compound & symmetry & method & unscreened intraband plasma energy [eV] \\
\hline
CaGa4Si2 & Pmn21, No. 31 & ML-DFT-r2SCAN & 3.92 \\
Sr2Nd3Ga5Cu5Pt4 & P4/mmm & ML-DFT-r2SCAN & 3.65 \\
Nb3Na2Al4 & C2/m, No. 12 & ML-DFT-r2SCAN & 2.85 \\
Sc6Si4SnSe5 & Cm, No. 8 & ML-r2SCAN+rVV10 & 2.54 \\
In8Ni3Pd21 & F-43m, No. 216 & ML-DFT-r2SCAN & 3.39 \\
Nb4Ge2GaS & P-6m2, No. 187 & ML-DFT-r2SCAN & 3.46 \\
Si2Sn10B3 & P-1 & ML-DFT-r2SCAN & 3.11 \\
Ba6Rh2Pd & P-31m, No. 162 & ML-DFT-r2SCAN & 2.32 \\
Rh3Pt13Al2 & P6/mmm & ML-DFT-r2SCAN & 4.19 \\
La6Ag5Bi & Immm, No. 71 & ML-DFT-r2SCAN & 2.54 \\
Cu2NiSi & I4/mmm, No. 139 & ML-DFT-r2SCAN & 7.03 \\
YCrSi & Pnma, No. 62 & ML-DFT-r2SCAN & 1.90 \\
CuPt2Se2 & P63mc, No. 186 & ML-DFT-r2SCAN & 4.05 \\
Hf4Zr2Zn2Pt6Au & P-4m2 & ML-DFT-r2SCAN & 3.60 \\
V4AlC2Bi & P-6m2, No. 187 & ML-DFT-r2SCAN & 3.73 \\
YThNiSn3GePd2 & Pm, No. 6 & ML-DFT-r2SCAN & 3.50 \\
Zr2Mo3W & R-3m, No. 166 & ML-DFT-r2SCAN & 4.74 \\
CaMgNi4Si4 & P4/mmm, No. 123 & ML-DFT-r2SCAN & 5.07 \\
LaRh4Fe12 & Im-3, No. 204 & ML-DFT-r2SCAN & 3.22 \\
Y4AgZn & P4/mmm, No. 123 & ML-r2SCAN+rVV10 & 2.92 \\
PtNi8 & I4/mmm & ML-DFT-r2SCAN & 6.49 \\
Y2Ti2Co15 & R-3m & ML-DFT-r2SCAN & 2.89 \\
Mg3Ti3Mn2 & R3, No. 146 & ML-DFT-r2SCAN & 2.19 \\
VWNiIr & Pmmm, No. 47 & ML-DFT-r2SCAN & 5.92 \\